Surrogate-model predictions

{"formula": "monoclinic hafnium oxide", "sg": "P21/c", "case": "complex formed by a Se substitutional on O and a vanadium interstitial defect", "xc": "ML-HSE06", "remark": "shallow levels aren't counted", "(5+/3+) level relative to the valence band maximum [eV]": 1.22}
{"formula": "β-gallium oxide", "sg": "C2/m", "case": "C_Ga–Mo_Ga center", "xc": "surrogate HSE06", "remark": "shallow levels aren't counted", "(2+/+) level relative to the valence band maximum [eV]": 2.98}
{"formula": "HfZrO4", "sg": "Pc", "case": "Mg on Hf's site next to interstitial Fe, an ordered alloy", "xc": "ML-estimated HSE06", "remark": "shallow levels aren't counted", "(+/0) level relative to the valence band maximum [eV]": 2.45}
{"formula": "low quartz (silica)", "case": "Cd_Si–N_O center", "xc": "estimated HSE06", "remark": "shallow levels aren't counted", "(−/2−) level relative to the valence band maximum [eV]": 4.65}
{"formula": "3C-SiC", "sg": "F-43m", "case": "As on C's site next to N on Si's site", "xc": "ML-predicted HSE06", "remark": "shallow levels aren't counted", "(+/0) level relative to the valence band maximum [eV]": 1.83}
{"formula": "α-Al2O3", "sg": "R-3c", "case": "Be on Al's site next to interstitial Cr", "xc": "ML-HSE06", "remark": "shallow levels aren't counted", "(−/2−) level relative to the valence band maximum [eV]": 8}